# Predictions of a model fitted to DFT

## Sr3Li6PaTaO11 (space group Pmn21)
ML-r²SCAN results
heat of formation: -2.90 eV/atom

## orthorhombic bismuth vanadate (010)/Zr3GeO8(001) stack
ML-r2SCAN+rVV10 with HSE06 band edges results
valence band step from Zr3GeO8 to BiVO4: 0.49 eV

## Zn0.5Mg0.5S0.125Se0.875/In0.8125Ga0.1875As0.875Sb0.125 heterojunction (substrate: InP(001))
ML-HSE06+SOC results
remark: this method failed a lab check
valence band step from In0.8125Ga0.1875As0.875Sb0.125 to Zn0.5Mg0.5S0.125Se0.875: -1.56 eV

## BaCo(AsN4)2 (space group C2/m), Ba_Co + Co_Ba antisite pair, charge: 0
ML-r2SCAN+U results
formation energy of a close antisite pair: 4.12 eV

## Li2SnS3 (space group Cmc21), at 300 K
ML-r2SCAN+rVV10 results
isotopically pure lattice thermal conductivity: 5.7 W/(m·K)

## Cr2InSb12 (space group C2/m)
ML-GGA-PBEsol results
heat of formation: 0.08 eV/atom

## Na3In2RhO6 (space group C2/m)
ML-HSE results
predicted band gap: 3.31 eV

## SrTi0.5Zr0.5O3/KSb0.75Nb0.25O3 heterojunction (substrate: PrScO3(001))
an ML model of a dielectric-dependent hybrid+SOC results
remark: this method failed a lab check
valence band step from KNb0.25Sb0.75O3 to SrZr0.5Ti0.5O3: 0.16 eV